The ML-estimated bandgap of CsPbBr1.14Cl1.86 is 2.7 eV (room temperature). The ML-estimated bandgap of Nd2MnNiO6 (No. 14) is 1.4 eV (room temperature). The ML-estimated bandgap of Na3AlP2O8 is 6.9 eV (room temperature). The ML-estimated bandgap of Ca3Se2S is 4.3 eV (room temperature). The ML-estimated bandgap of SnS7 is 2.8 eV (room temperature).